## amorphous 42.2SiO$_2$-19.7Al$_2$O$_3$-16.3B$_2$O$_3$-21.8ZnO (mol%)
ML-r²SCAN+rVV10 results
remark: a learned potential made the glass
ρ: 2.8 g cm⁻³

## amorphous 69Al$_2$O$_3$-31P$_2$O$_5$ (mol%)
ML-r²SCAN+rVV10 results
remark: a learned potential made the glass
ρ: 2.8 g cm⁻³